Values estimated by a neural network for real and hypothetical materials (not simulated directly).

Formula, Symmetry, System, Method, Remark, Defect formation energy at the valence band maximum (q = -1) [eV]
GeS₃Si, P2₁/c, "point defect Hᵢ, optimal growth conditions for forming the defect", ML-r2SCAN+rVV10 with HSE06 band edges, further charges may be stable, 3.0